Machine-learning estimates, not calculations

ZrSiS (001)/CaZrO3 (010) junction
functional: ML-estimated r²SCAN+rVV10
remark: this method failed a lab check: work of separation
work of separation (WoS): 0.58 J/m²

ZrSi2 (010)/KMgH3 (100) junction
functional: ML-estimated r²SCAN+rVV10
remark: this method failed a lab check: work of separation
work of separation (WoS): 0.7 J/m²

Sb (0001)/WN (0001) junction
functional: ML-estimated r²SCAN+rVV10
work of separation (WoS): 1.86 J/m²

TmAu (110)/TlAgTe (001) junction
functional: ML-estimated r²SCAN+rVV10
remark: this method failed a lab check: work of separation
work of separation (WoS): 1.56 J/m²

AlTaO4 (010)/ScAlN2 (010) [wurtzite (10-10)] junction
functional: ML-estimated r²SCAN+rVV10
work of separation (WoS): 2.87 J/m²

Ir (111)/Hf5Si3 (10-10) junction
functional: ML-estimated r²SCAN+rVV10
work of separation (WoS): 5.58 J/m²

perovskite CaSnO3 (100)/YF3 (010) junction
functional: ML-estimated r²SCAN+rVV10
work of separation (WoS): 1.44 J/m²

HfGe2 (010)/V3Si (100) junction
functional: ML-estimated r²SCAN+rVV10
work of separation (WoS): 3.35 J/m²

Ti2N (110)/Zr3AlN (001) junction
functional: ML-estimated r²SCAN+rVV10
work of separation (WoS): 3.53 J/m²

Pt2Si (112)/Cr (100) junction
functional: ML-estimated r²SCAN+rVV10
work of separation (WoS): 3.45 J/m²

In (101)/K3Sb (0001) junction
functional: ML-estimated r²SCAN+rVV10
remark: this method failed a lab check: work of separation
work of separation (WoS): 0.75 J/m²

Cmcm CrB(010) on Fm-3m TaN(100)
functional: ML-estimated r²SCAN+rVV10
work of separation (WoS): 3.56 J/m²

Mo5Ge3 (101)/LuMg (110) junction
functional: ML-estimated r²SCAN+rVV10
work of separation (WoS): 3.13 J/m²

TaGe2 (0001)/KCl (110) junction
functional: ML-estimated r²SCAN+rVV10
remark: this method failed a lab check: work of separation
work of separation (WoS): 0.63 J/m²

TiSi2 (021) (Cmcm)/SrTe (100) junction
functional: ML-estimated r²SCAN+rVV10
remark: this method failed a lab check: work of separation
work of separation (WoS): 0.52 J/m²

Ni2Si (101)/Nb2GaC (0001) junction
functional: ML-estimated r²SCAN+rVV10
work of separation (WoS): 4.97 J/m²